Output of a DFT surrogate (not calculations).

amorphous Ba66Ti22La12 oxide by ML-r2SCAN+rVV10 (remark: a learned potential made the glass) → Young's modulus (Y) 47.1 GPa